Rough figures, taken from calculations and perturbed at random

## GeO2 [P3121], Ni migration by the interstitial mechanism, α-quartz, charge +2, unpaired electrons: 2
approximate HSE06 results
kinetic barrier to long-range diffusion (along [0 0 1]): 0.08 eV

## orthorhombic YF3, interstitial Au atom [-1]
approximate r2SCAN results
migration energy (in all three dimensions): 1.32 eV

## Ge, Mg on interstitial sites in the +2 charge state, diamond-cubic
approximate r2SCAN results
diffusion barrier (in all three dimensions): 0.6 eV

## HfO2 [P21/c], Cr migration by the interstitial mechanism, monoclinic, charge +3, unpaired electrons: 3
approximate r2SCAN results
migration energy (along [1 0 1]): 2.65 eV

## WSe2 [P63/mmc], Zn migration by the interstitial mechanism, bulk 2H, charge +2
approximate HSE06 results
energy barrier for diffusion (excluding formation) (within the (0 0 1) plane): 0.48 eV

## BAs [F-43m], interstitial Ta diffusion, zinc-blende, charge 0, unpaired electrons: 1
approximate r2SCAN results
energy barrier for diffusion (excluding formation) (in all three dimensions): 3.21 eV

## zinc-blende ZnSe, 0 state of Sn in interstitial configuration
approximate HSE06 results
hopping barrier for long-range diffusion (in all three dimensions): 0.09 eV

## HfSiO4 [I41/amd], mobile interstitial B in charge state -1, zircon-type
approximate r2SCAN results
migration barrier (along [0 1 0]): 1.39 eV

## tetragonal SrTiO3, Mn interstitial in charge state +2, unpaired electrons: 3
approximate r2SCAN results
remark: If the spin changes on the way, to 5 unpaired electrons, the barrier in r2SCAN in the smaller cell could be as low as 1.53 eV
rate-limiting migration barrier (in all three dimensions): 2.15 eV